| Formula | Space group | Case | Functional | Remark | Result |
|---|---|---|---|---|---|
| single-layer GaTe/NbN(100) interface | - | - | ML-r2SCAN+rVV10 with HSE06 band edges | this method failed a lab check | electron barrier 0.28 eV |
| alpha-Mg<sub>2</sub>GeO<sub>4</sub> | - | native oxygen interstitial, in the growth that favours it most | ML-r2SCAN with HSE06 band edges | further charges may be stable | formation energy with Fermi level in mid gap 3.13 eV |
| RbNaPu<sub>4</sub>Tl<sub>6</sub>Se<sub>12</sub> | P-1 | gold atom occupying a selenium lattice site, in the growth that favours it most | ML-r2SCAN+rVV10 with HSE06 band edges | further charges may be stable | formation energy with Fermi level in mid gap 1.09 eV |
| Cu3Pt3S4O2 | Pmmm | - | ML-HSE06 | - | predicted band gap 0.00 eV |
| Ba2Ta2O7 | Cmc21 | - | ML-r2SCAN | - | static dielectric constant 51.4 |
| Y2IrSe | Fm-3m | - | ML-r2SCAN | - | predicted band gap 0.00 eV |
| MgNa3Ba2PS2O12 | P-1, #2 | - | ML-r2SCAN | - | formation energy -2.49 eV per atom |
| amorphous (GeO<sub>2</sub>)<sub>0.642</sub>(Al<sub>2</sub>O<sub>3</sub>)<sub>0.212</sub>(ZrO<sub>2</sub>)<sub>0.145</sub> | - | - | ML-r2SCAN with HSE06's shift | a learned potential made the glass; this method failed a lab check | predicted Tauc gap 4.84 eV |